Surrogate-model predictions

Zr2Si(001)/TiRu(100) stack by estimated r2SCAN+rVV10 -> ideal work of separation 5.7 J m⁻²
Nb2Se(100)/hexagonal GaN(10-10) stack by estimated r2SCAN+rVV10 (remark: this method failed a lab check: work of separation) -> ideal work of separation 1.6 J m⁻²
Pbam Y4C5(010) on Pnma Ca2Sn(100) by estimated r2SCAN+rVV10 (remark: this method failed a lab check: work of separation) -> ideal work of separation 1.4 J m⁻²
V8N(100)/SnTe(100) stack by estimated r2SCAN+rVV10 (remark: this method failed a lab check: work of separation) -> ideal work of separation 2.8 J m⁻²
I4/mmm TiAl3(001) on P-62m TaN(10-11) by estimated r2SCAN+rVV10 -> ideal work of separation 3.6 J m⁻²
Co2Si(100)/Pb3O4(100) stack by estimated r2SCAN+rVV10 (remark: this method failed a lab check: work of separation) -> ideal work of separation 2.1 J m⁻²
NiSi2(111)/CuScS2(11-20) stack by estimated r2SCAN+rVV10 (remark: this method failed a lab check: work of separation) -> ideal work of separation 1.1 J m⁻²
P213 CoSi(100) on Pm-3m HfRu(100) by estimated r2SCAN+rVV10 -> ideal work of separation 4.6 J m⁻²
P-6m2 TaN(11-20) on Fm-3m Ar(100) by estimated r2SCAN+rVV10 (remark: this method failed a lab check: work of separation) -> ideal work of separation 0.2 J m⁻²
LaTe(100)/K3OI(100) stack by estimated r2SCAN+rVV10 (remark: this method failed a lab check: work of separation) -> ideal work of separation 1.4 J m⁻²
Fe2B(211)/VRh3(110) stack by estimated r2SCAN+rVV10 -> ideal work of separation 4.8 J m⁻²
CdP2(100)/Ca3Ti2O7(110) stack by estimated r2SCAN+rVV10 -> ideal work of separation 0.8 J m⁻²